Machine-learning estimates, not calculations

Formula	Symmetry	System	Functional	Pair binding energy (energy cost of separating the pair) for (Ga_C–O_i)^{-} from Ga_C^{-} + O_i^{0} [eV]
4H-carborundum	P6_3mc	(O_i–Ga_C) defect complex	ML-estimated HSE06	0.24